Estimated by a model fitted to DFT

crystal, functional, remark, result
P21/c Pd7Se2(001) on P63/mcm Zr5Si3(10-10), surrogate r2SCAN+rVV10, -, work of separation (WoS) 4 J m⁻²
cubic ScPtSb (110) covered by cubic BaF2 (110), surrogate r2SCAN+rVV10, -, work of separation (WoS) 1.1 J m⁻²
RuAl(110) on TaN(001) (rock salt structure), surrogate r2SCAN+rVV10, "this method has passed no lab check, and failed one on pairs that react", interfacial cleavage energy 3.61 J m⁻²
tetragonal Ta2Si (101) covered by trigonal Ag2F (10-10), surrogate r2SCAN+rVV10, -, work of separation (WoS) 2.83 J m⁻²
hexagonal WC (10-10) covered by hexagonal Ni3N (11-21), surrogate r2SCAN+rVV10, -, work of separation (WoS) 4.12 J m⁻²
hexagonal AlB2 (0001) covered by orthorhombic IrGe (001), surrogate r2SCAN+rVV10, -, work of separation (WoS) 3.27 J m⁻²
tetragonal Pd4Se (001) covered by orthorhombic Y3Ge4 (001), surrogate r2SCAN+rVV10, -, work of separation (WoS) 3.77 J m⁻²
orthorhombic ZnSiN2 (010) covered by cubic ZrN (100), surrogate r2SCAN+rVV10, this method failed a lab check: work of separation, work of separation (WoS) 1.8 J m⁻²
P63/mmc V2AlC(0001) on C2/c SnNb2O6(001), surrogate r2SCAN+rVV10, this method failed a lab check: work of separation, work of separation (WoS) 2.74 J m⁻²
P6/mmm ThIr5(0001) on P-3m1 CaMg2Sb2(0001), surrogate r2SCAN+rVV10, this method failed a lab check: work of separation, work of separation (WoS) 3.14 J m⁻²
pyroxene-type BiGaO3 (001) covered by marcasite-type CuSe2 (010), surrogate r2SCAN+rVV10, this method failed a lab check: work of separation, work of separation (WoS) 0.53 J m⁻²
cubic SrTiO3 (110) covered by CsCl-type NdHg (110), surrogate r2SCAN+rVV10, this method failed a lab check: work of separation, work of separation (WoS) 1.97 J m⁻²
monoclinic BiO2 (100) covered by anti-ThCr2Si2-type Gd2BiO2 (101), surrogate r2SCAN+rVV10, this method failed a lab check: work of separation, work of separation (WoS) 2.78 J m⁻²
fcc Cu (110) covered by rhombohedral SrSn2As2 (0001), surrogate r2SCAN+rVV10, -, work of separation (WoS) 1.33 J m⁻²
hexagonal Ta3AlC2 (0001) covered by bcc Mo (100), surrogate r2SCAN+rVV10, -, work of separation (WoS) 5.13 J m⁻²
cubic PbS (100) covered by hexagonal MoC (11-20), surrogate r2SCAN+rVV10, this method failed a lab check: work of separation, work of separation (WoS) 1.88 J m⁻²